Machine-learning estimates, not calculations

When a complex of a vacancy on the silicon site and a K_i interstitial in α-quartz SiO2 in P3221 is calculated with ML-predicted HSE06 (remark: shallow levels aren't counted), the 0/-1 level relative to the VBM is 3.03 eV.
We ran ML-HSE06 on the Ti_Hf-Cu_i pair in monoclinic HfO2 in P21/c (remark: shallow levels aren't counted) and found that its thermodynamic -1/-2 level above the valence band is 5.28 eV.
When the Be_Zn-V_O pair in wurtzite ZnO is calculated with surrogate HSE06 (remark: shallow levels aren't counted), the location of ε(+2/0) above the valence band edge is 2.05 eV.
We ran estimated HSE06 on B at a site normally held by As immediately neighbouring an interstitial N atom in zinc-blende BAs (remark: shallow levels aren't counted) and found that its thermodynamic charge transition level (+1/0) from the valence band is 0.19 eV.